These calculated values have been blurred a little, so none is exact.

For the valence band step from PtSSe to PbFI for PtSSe on PbFI (remark: this method failed a lab check: barrier for holes), the approximate r2SCAN+rVV10 with HSE06 band edges value is about -1.46 eV.
Property: separation work; system: Fm-3m YP(100) on P63/mmc CrSb(10-10); approximate r2SCAN+rVV10 value: about 1.58 J m⁻².
Entry for the (W(In)–C(O)) defect complex in bixbyite indium(III) oxide (Ia-3) (remark: a level of C_O–W_In may be missing): approximate hybrid DFT (HSE06) E_bind (neutral defects, positive means attraction) = about 2.62 eV.
The energy of segregation to the interface from within Si0.75Ge0.25 that approximate hybrid DFT (HSE06) assigns to Pb_Ge or Pb_Si at the interface between Si and the Si0.75Ge0.25(001) substrate (1.66×10¹⁴ per cm²) (remark: the alloy is an ordered stand-in) is about -0.1 eV.
Entry for Nb3Te(100) on Ba2HfS4(001) (remark: this method failed a lab check: a barrier's change between two metals on one substrate): approximate r2SCAN+rVV10 with HSE06 band edges p-SBH = 2.9 eV.
Checked the approximate DFT (r2SCAN) energy of segregation to the interface from within Al0.25Ga0.75N for substitutional Bi on the N site at the Al0.25Ga0.75N/GaN(0001) interface (2.85×10¹⁴ per cm²) and got -0.46 eV.
The value we adopt for the approximate r2SCAN+rVV10 separation work of the Sc2S3(001)/tetragonal GeO2(100) interface is 0.89 J m⁻².
